ML-r²SCAN gives Hf-Al-Ti-Zr-O glass (cation ratio Hf:Al:Ti:Zr = 59:21:10:10) (remark: a learned potential made the glass) an ε(0) of 18. ML-r²SCAN gives amorphous P43Ga24Te33 (remark: a learned potential made the glass) an ε(0) of 18. ML-r²SCAN gives amorphous (TiO2)0.795(Y2O3)0.205 (remark: a learned potential made the glass) an ε(0) of 26. ML-r²SCAN predicts that amorphous (Nb2O5)0.471(GeO2)0.529 (remark: a learned potential made the glass) has an ε(0) of 14. ML-r²SCAN predicts that amorphous (TiO2)0.671(Al2O3)0.242(HfO2)0.087 (remark: a learned potential made the glass) has an ε(0) of 19. ML-r²SCAN predicts that amorphous (ZrO2)0.595(HfO2)0.379(La2O3)0.026 (remark: a learned potential made the glass) has an ε(0) of 22. ML-r²SCAN predicts that amorphous Hf56Al44 oxide (remark: a learned potential made the glass) has an ε(0) of 15. ML-r²SCAN predicts that amorphous In20Si19Te49S12 (remark: a learned potential made the glass) has an ε(0) of 14. ML-r²SCAN predicts that amorphous TiO2–TeO2 (55 mol% TiO2, 45 mol% TeO2) (remark: a learned potential made the glass) has an ε(0) of 25. ML-r²SCAN gives amorphous (In2O3)0.515(SiO2)0.485 (remark: a learned potential made the glass) an ε(0) of 12. ML-r²SCAN gives amorphous SiO2–GeO2–ZrO2 (53 mol% SiO2, 42 mol% GeO2, 5 mol% ZrO2) (remark: a learned potential made the glass) an ε(0) of 4.8. ML-r²SCAN predicts that amorphous (Y2O3)0.295(TiO2)0.561(Bi2O3)0.144 (remark: a learned potential made the glass) has an ε(0) of 24. ML-r²SCAN gives amorphous H41C24N18Si17 (mass density 2.168 g cm⁻³) (remark: a learned potential made the glass) an ε(0) of 5.8. ML-r²SCAN predicts that amorphous Ge59As10S31 (at.%) (remark: a learned potential made the glass) has an ε(0) of 21. ML-r²SCAN gives amorphous Ga2O3–Al2O3 (50 mol% Ga2O3, 50 mol% Al2O3) (remark: a learned potential made the glass) an ε(0) of 10. ML-r²SCAN predicts that amorphous Al13As20Sb20Se47 (at.%) (remark: a learned potential made the glass) has an ε(0) of 18. ML-r²SCAN gives amorphous Hf60Ti30La10 oxide (remark: a learned potential made the glass) an ε(0) of 22. ML-r²SCAN predicts that amorphous Al58Rb19Si15Sr8 oxide (remark: a learned potential made the glass) has an ε(0) of 8. ML-r²SCAN gives amorphous (TiO2)0.519(La2O3)0.235(SiO2)0.247 (remark: a learned potential made the glass) an ε(0) of 20. ML-r²SCAN gives amorphous La0.6Hf0.4O0.52N0.78 (remark: a learned potential made the glass) an ε(0) of 26. ML-r²SCAN predicts that amorphous (SiO2)0.422(B2O3)0.205(ZnO)0.373 (remark: a learned potential made the glass) has an ε(0) of 5.9. ML-r²SCAN predicts that amorphous Ta82La15Si3 oxide (remark: a learned potential made the glass) has an ε(0) of 19. ML-r²SCAN gives amorphous (GeO2)0.788(Al2O3)0.085(Ga2O3)0.067(In2O3)0.061 (remark: a learned potential made the glass) an ε(0) of 8. ML-r²SCAN gives amorphous Si70Hf20Y10 oxynitride with 65% N (remark: a learned potential made the glass) an ε(0) of 12.